Machine-learning estimates, not calculations

At the ML-r2SCAN+rVV10 level, orthorhombic Ag2GeS3(100) covered by cubic HfO2(111) shows a W_sep of 0.37 J/m2.